Surrogate-model predictions

Compound  Method  Remark  Work of separation (WoS) [J m⁻²]
Co2AlSi2(0001) (P-3m1) deposited on CsCuO(010) (Cmcm)  ML-predicted r²SCAN+rVV10  this method failed a lab check: work of separation  0.61
ZnAs2(100) (P21/c) deposited on NaCl(100) (Fm-3m)  ML-predicted r²SCAN+rVV10  -  0.22